Machine-learning estimates, not calculations

ML-predicted r²SCAN+rVV10 predicts that the Ti2InN(0001)/LaCd(100) interface has a work of separation of 2.81 J/m2.

ML-predicted r²SCAN+rVV10 gives P63/mmc InGaO3(0001) on I-42d AgAlTe2(103) a work of separation of 1.31 J/m2.

ML-predicted r²SCAN+rVV10 predicts that the AuSn(0001)/Sr3BiN(100) interface (remark: this method failed a lab check: work of separation) has a work of separation of 1.59 J/m2.

ML-predicted r²SCAN+rVV10 predicts that the ScAl3(110)/TlI(111) interface (remark: this method failed a lab check: work of separation) has a work of separation of 0.95 J/m2.

ML-predicted r²SCAN+rVV10 gives the A15 W(110)/Mo3Te4(01-12) interface a work of separation of 2.38 J/m2.

ML-predicted r²SCAN+rVV10 gives P6422 TaSi2(0001) on P63/mmc Mo2GaC(0001) a work of separation of 5.29 J/m2.

ML-predicted r²SCAN+rVV10 predicts that I4/mcm W2B(211) on P6/mmm HfB2(0001) has a work of separation of 6.03 J/m2.

ML-predicted r²SCAN+rVV10 predicts that a film of V(110) on B-terminated MgB2(0001) (aluminium diboride type) (remark: this method has passed no lab check, and failed one on pairs that react) has a work of separation of 6.99 J/m2.

ML-predicted r²SCAN+rVV10 gives a film of Sr(111) on Si-terminated Ti3SiC2(0001) (312 MAX type) (remark: this method has passed no lab check, and failed one on pairs that react) a work of separation of 2.26 J/m2.

ML-predicted r²SCAN+rVV10 predicts that the MgPd(110)/t-ZrO2(100) interface (remark: this method failed a lab check: work of separation) has a work of separation of 1.29 J/m2.

ML-predicted r²SCAN+rVV10 predicts that a film of Ag(111) on BaWO4(101) (scheelite type) (remark: this method failed a lab check: a work of adhesion's change between two substrates) has a work of separation of 0.45 J/m2.

ML-predicted r²SCAN+rVV10 gives the MoGe2(001)/Na(110) interface a work of separation of 1.59 J/m2.